Surrogate-model predictions

α-Al2O3, complex of a F_O substitution and an extra, interstitial N atom
functional: ML-predicted HSE06
remark: shallow levels aren't counted
transition level below conduction band (+4/+3): 8.1 eV

wurtzite GaN, interstitial Be next to interstitial Be
functional: ML-predicted HSE06
remark: shallow levels aren't counted
+4/+2 thermodynamic level below the CBM: 0.67 eV

zinc-blende GaAs (F-43m), Mg_Ga-Ga_i pair
functional: ML-estimated HSE06
remark: shallow levels aren't counted
distance of the +2/0 level below the conduction band: 0.46 eV

bixbyite In2O3, nearest-neighbour pair of one Ag atom in place of a host In atom and a single F interstitial
functional: surrogate HSE06
remark: shallow levels aren't counted
transition level below conduction band (-1/-2): 0.89 eV

zinc-blende AlAs, substitutional La on the Al site with the As vacancy as its nearest neighbour
functional: estimated HSE06
remark: shallow levels aren't counted
E_C − ε(0/-1): 0.79 eV

monoclinic HfO2 (P21/c), complex of a vacant Hf site and the Mo-on-Hf substitution at nearest-neighbour separation
functional: surrogate HSE06
remark: shallow levels aren't counted
transition level below conduction band (-2/-3): 1.99 eV

SiGe, ordered as zinc blende (the real alloy is random), S_Si-Sb_Si pair
functional: ML-predicted HSE06
remark: shallow levels aren't counted
E_C − ε(+3/+2): 1 eV

3C-SiC, Cl at an interstitial site and the V_C defect side by side
functional: ML-predicted HSE06
remark: shallow levels aren't counted
+2/+1 transition level relative to the CBM (downward): 1.33 eV

cubic Y2O3, complex of substitutional Sr on the Y site and a single Y vacancy at nearest-neighbour separation
functional: ML-estimated HSE06
remark: shallow levels aren't counted
ε(0/-1) measured down from the conduction band edge: 4.25 eV

C (Fd-3m), Si-on-C substitution and Au at a site normally held by C side by side
functional: ML-estimated HSE06
remark: shallow levels aren't counted
distance of the -1/-2 level below the conduction band: 0.39 eV

zinc-blende InP, first-neighbour pair formed by substitutional P on the In site and substitutional Li on the In site
functional: ML-estimated HSE06
remark: shallow levels aren't counted
ε(+1/0) measured down from the conduction band edge: 1.31 eV

wurtzite AlN, N at an interstitial site adjacent to the Al interstitial
functional: estimated HSE06
remark: shallow levels aren't counted
ε(+3/+2) measured down from the conduction band edge: 5.56 eV